crystal, method, remark, predicted Tauc gap [eV]
amorphous Sb54Ge6Te40, ML-r²SCAN with HSE06's shift, a learned potential made the glass; this method failed a lab check, 0.37